Predictions of a model fitted to DFT for real and hypothetical materials (not simulated directly):

Crystal	Symmetry	Functional	Static εr
TaIn₂Co₂Rh₄O₁₃	Cc, No. 9	ML-r2SCAN meta-GGA	15.9
Ca₉Zn₃Cu₈O₁₆F₈	I4/mmm, No. 139	ML-r2SCAN+rVV10 and HSE06	14.3